These calculated values have been blurred a little, so none is exact

4H-SiC (space group #186), O interstitial adjacent to a Ga-on-Si substitution (O_i–Ga_Si) by approximate HSE => (+/0) charge transition level below the CBM 2.49 eV
wurtzite GaN (space group P63mc), As on N's site next to interstitial Li by approximate HSE => binding energy of the complex for As_N^{•} + Li_i^{•} ⇌ (As_N–Li_i)^{••} (> 0 is attractive) -0.26 eV
diamond (C), P at a substitutional site adjacent to Mg at a substitutional site (P_C–Mg_C) by approximate HSE => binding energy of the complex for Mg_C′′ + P_C^{•} ⇌ (Mg_C–P_C)′ (> 0 is attractive) 1.28 eV
HfO2 (space group #29), Si-on-Hf substitution adjacent to an Al-on-Hf substitution (Si_Hf–Al_Hf) by approximate HSE (remark: the host may rearrange around Al_Hf–Si_Hf(+1)) => binding energy of the complex for Al_Hf^{×} + Si_Hf^{•} ⇌ (Al_Hf–Si_Hf)^{•} (> 0 is attractive) 0.58 eV
zircon (ZrSiO4), N-on-O substitution (N_O) by approximate HSE (remark: N_O(+5) can rearrange into a lower defect; N_O(+5) may not be converged; the host may rearrange around N_O(+4); the host may rearrange around N_O(+5)) => (5+/4+) charge transition level above the VBM 0.87 eV
zinc-blende CdTe, Cd vacancy adjacent to an Ag-on-Cd substitution (V_Cd–Ag_Cd) by approximate HSE (remark: Ag_Cd–v_Cd(-3) is lower with its parts further apart; Ag_Cd–v_Cd can rearrange into a lower defect) => binding energy of the complex for Ag_Cd′ + V_Cd′′ ⇌ (Ag_Cd–V_Cd)′′′ (> 0 is attractive) -0.91 eV
rhombohedral LaAlO3 (space group #167), O vacancy adjacent to a N-on-O substitution (V_O–N_O) by approximate HSE => binding energy of the complex for N_O^{•} + V_O^{••} ⇌ (N_O–V_O)^{•••} (> 0 is attractive) 0.79 eV
monoclinic ZrO2, O vacancy adjacent to a Sc-on-Zr substitution (V_O–Sc_Zr) by approximate HSE => (2+/+) charge transition level above the VBM 0.36 eV
Ge-I, vacancy (V_Ge) by approximate HSE => (3-/4-) charge transition level above the VBM 0.92 eV
molybdenite (MoS2) (space group #194), Ti-on-Mo substitution adjacent to a P-on-S substitution (Ti_Mo–P_S) by approximate HSE => binding energy of the complex for P_S′ + Ti_Mo′ ⇌ (P_S–Ti_Mo)′′ (> 0 is attractive) -0.71 eV
wurtzite AlN, N vacancy adjacent to a Zn-on-Al substitution (V_N–Zn_Al) by approximate HSE => binding energy of the complex for Fermi energy at mid-gap (> 0 is attractive) 1.98 eV
h-BN (space group P63/mmc), B on N's site next to Mg on B's site by approximate HSE (remark: B_N–Mg_B(-3) has rearranged away from the named sites; B_N–Mg_B(-3) may not be converged) => (-/3-) charge transition level above the VBM 5.05 eV
α-Al2O3 (space group R-3c), C on O's site next to C on O's site by approximate HSE (remark: a level of C_O–C_O may be missing) => (0/-) charge transition level above the VBM 4.69 eV
beta-Ga2O3 (space group C2/m), S on O's site next to Zn on Ga's site by approximate HSE => (+/-) charge transition level above the VBM 1.76 eV
β-Si3N4 (space group P63/m), interstitial H next to interstitial O by approximate HSE (remark: the host may rearrange around H_i–O_i(-1)) => (-/3-) charge transition level above the VBM 5.14 eV
quartz (SiO2) (space group #154), B-on-Si substitution adjacent to a B-on-Si substitution (B_Si–B_Si) by approximate HSE (remark: the host may rearrange around B_Si–B_Si(0)) => binding energy of the complex for neutral pair from neutral constituents (> 0 is attractive) 2.37 eV
rock-salt MgO, Ti-on-Mg substitution adjacent to a F-on-O substitution (Ti_Mg–F_O) by approximate HSE => binding energy of the complex for F_O^{•} + Ti_Mg^{×} ⇌ (F_O–Ti_Mg)^{•} (> 0 is attractive) -0.18 eV
diamond cubic Si, O interstitial adjacent to In at a substitutional site (O_i–In_Si) by approximate HSE => (0/-) charge transition level below the CBM 0.74 eV
InGaZnO4 (space group #10), Li-on-Zn substitution adjacent to a Hf-on-In substitution (Li_Zn–Hf_In), alloy in an ordered configuration by approximate HSE => binding energy of the complex for Hf_In^{•} + Li_Zn^{•} ⇌ (Hf_In–Li_Zn)^{••} (> 0 is attractive) -0.38 eV
HfSiO4 (space group I41/amd), B on Si's site next to interstitial H by approximate HSE => (0/2-) charge transition level above the VBM 5.56 eV
BeO (space group #186), Br interstitial migration, wurtzite, q = +1 by approximate r²SCAN => migration energy in the (0 0 1) plane 2.05 eV
Au (space group #225), O interstitial migration, fcc by approximate r²SCAN => migration barrier for 3D diffusion 0.56 eV
ZnTe (space group #216), Ti interstitial migration, zinc-blende, q = +2, unpaired electrons: 2 by approximate r²SCAN => migration barrier for 3D diffusion 1.25 eV
zinc-blende GaAs (space group #216), H interstitial adjacent to a H interstitial (H_i–H_i) by approximate HSE => binding energy of the complex for Fermi energy at mid-gap (> 0 is attractive) 1.67 eV
La2O3 (space group P-3m1), Si migration by the vacancy mechanism, hexagonal, on La's site, paired with a vacancy of La, charge -2 by approximate HSE (remark: The lowest form's or the saddle's largest moves, in the smaller cell and then in HSE06, add up to over 0.8 Å, so HSE06's value is less sure) => migration energy in the (0 0 1) plane 1.78 eV
BAs (space group F-43m), W migration by the interstitial mechanism, zinc-blende, charge 0 by approximate HSE (remark: In r2SCAN the search met a form with two or more host atoms on other elements' sites, 2.8 eV under the path's top) => migration barrier for 3D diffusion 3.98 eV
HfZrO4 (space group Pc), C on O's site next to Ga on Hf's site, an ordered alloy by approximate HSE (remark: the host may rearrange around C_O–Ga_Hf(+5); C_O–Ga_Hf(+5) may not be converged; the host may rearrange around C_O(+6); C_O(+6) may not be converged) => binding energy of the complex for C_O^{••••••} + Ga_Hf′ ⇌ (C_O–Ga_Hf)^{•••••} (> 0 is attractive) 2.24 eV
2H-WS2 (space group P63/mmc), Cl on S's site next to Re on W's site by approximate HSE (remark: at or just beyond a band edge in HSE06) => (2+/+) charge transition level above the VBM 0.18 eV
tetragonal rutile SnO2, O vacancy adjacent to a Zn-on-Sn substitution (V_O–Zn_Sn) by approximate HSE => (+/0) charge transition level above the VBM 0.68 eV
zinc-blende InP, In vacancy adjacent to a Mg-on-In substitution (V_In–Mg_In) by approximate HSE (remark: Mg_In–v_In can rearrange into a lower defect; v_In can rearrange into a lower defect) => binding energy of the complex for Mg_In′ + V_In′′ ⇌ (Mg_In–V_In)′′′ (> 0 is attractive) -0.46 eV